amorphous Si0.9Mg0.1O1.9 on monolayer WSe2; ML-r2SCAN with hybrid band edges (remark: a learned potential made the glass; this method failed a lab check); electron barrier: 2.14 eV